Machine-learning estimates, not calculations

crystal  method  remark  work of separation [J/m²]
tetragonal MgH2 (100) with a δ-Ni2Si (001) overlayer  ML-predicted r2SCAN+rVV10  this method failed a lab check: work of separation  1.96
zinc-blende ZnTe (111)A with a hexagonal CdSe (0001)A overlayer  ML-predicted r2SCAN+rVV10  -  0.81
rhombohedral Ti5Al2C3 (0001) with a cubic Laves phase ZrW2 (111) overlayer  ML-predicted r2SCAN+rVV10  -  5.61
rhombohedral Ba3Nb2O8 (0001) with a β-Ta2N (0001) overlayer  ML-predicted r2SCAN+rVV10  this method failed a lab check: work of separation  0.71
orthorhombic SrZnO2 (001) with a CrB-type TaB (001) overlayer  ML-predicted r2SCAN+rVV10  this method failed a lab check: work of separation  2.69
tetragonal CaMoO4 (001) with a monoclinic ZrS3 (001) overlayer  ML-predicted r2SCAN+rVV10  -  0.26
TaN-terminated ε-Fe2N-structured Ta2N (10−11) with a RuAl (110) overlayer  ML-predicted r2SCAN+rVV10  this method has passed no lab check, and failed one on pairs that react  3.35
pyroxene-type BiGaO3 (001) with a trigonal Ti3O (10-11) overlayer  ML-predicted r2SCAN+rVV10  this method failed a lab check: work of separation  3.06
orthorhombic Pt3Ge2 (100) with an α-W (111) overlayer  ML-predicted r2SCAN+rVV10  -  4.55
I41/amd YSi2(001) on R-3m NaYS2(0001)  ML-predicted r2SCAN+rVV10  this method failed a lab check: work of separation  0.4
rhombohedral KYS2 (0001) with a kagome CoSn (10-10) overlayer  ML-predicted r2SCAN+rVV10  this method failed a lab check: work of separation  0.29
cubic Cu3NbSe4 (100) with a cubic RbF (100) overlayer  ML-predicted r2SCAN+rVV10  -  0.59
hexagonal PdTe (0001) with an A15 Nb3Au (111) overlayer  ML-predicted r2SCAN+rVV10  -  3.66
P-4m2 HgCdTe2(100) [zincblende (110)] on Fm-3m LiBr(100)  ML-predicted r2SCAN+rVV10  -  0.19
rhombohedral Tl2O (0001) with a trigonal CaMg2Sb2 (0001) overlayer  ML-predicted r2SCAN+rVV10  -  0.43
rhenium diboride-structured ReB2 (10−10) with a Mg (0001) overlayer  ML-predicted r2SCAN+rVV10  this method has passed no lab check, and failed one on pairs that react  3.05
MAX-phase Ti2AlN (0001) with a cubic Ni3Ge (111) overlayer  ML-predicted r2SCAN+rVV10  -  5.29
orthorhombic Ca2Si (100) with a tetragonal NbTe4 (110) overlayer  ML-predicted r2SCAN+rVV10  this method failed a lab check: work of separation  1.53
Pm-3m ScPt3(111) on Fm-3m Pb(111)  ML-predicted r2SCAN+rVV10  -  2.27
R-3m Sb(0001) on P6222 TaGe2(0001)  ML-predicted r2SCAN+rVV10  -  1.15
Fm-3m Pd(111) on R-3m BaTiF6(01-12)  ML-predicted r2SCAN+rVV10  this method failed a lab check: work of separation  0.48
monoclinic Ta2O5 (110) with a tetragonal CoPt (100) overlayer  ML-predicted r2SCAN+rVV10  this method failed a lab check: work of separation  1.34
cubic BaF2 (111) with a cubic Nb3Sn (111) overlayer  ML-predicted r2SCAN+rVV10  this method failed a lab check: work of separation  1.31
P63/mmc K3As(0001) on I-42d SiO2(101)  ML-predicted r2SCAN+rVV10  -  1.39
Ga2O3 (11−20) (corundum type) with a Ni (001) overlayer  ML-predicted r2SCAN+rVV10  this method failed a lab check: a work of adhesion's change between two substrates  2.05
rhombohedral CaSnF6 (11-20) with a hexagonal AlB2 (0001) overlayer  ML-predicted r2SCAN+rVV10  this method failed a lab check: work of separation  1.62
tetragonal InGaSb2 (100) [zincblende (110)] with a cubic MnSe (100) overlayer  ML-predicted r2SCAN+rVV10  -  0.49
tetragonal Zr3Te (110) with a cubic YSe (100) overlayer  ML-predicted r2SCAN+rVV10  -  1.83
orthorhombic BaPdS2 (010) with a cubic Ge (110) overlayer  ML-predicted r2SCAN+rVV10  -  0.69
hexagonal PdTe (10-10) with a tetragonal HfH2 (101) overlayer  ML-predicted r2SCAN+rVV10  -  1.53
orthorhombic NiSi (001) with a hexagonal LiPd (0001) overlayer  ML-predicted r2SCAN+rVV10  -  3.27
orthorhombic IrGe (011) with a tetragonal W2B (001) overlayer  ML-predicted r2SCAN+rVV10  -  4.21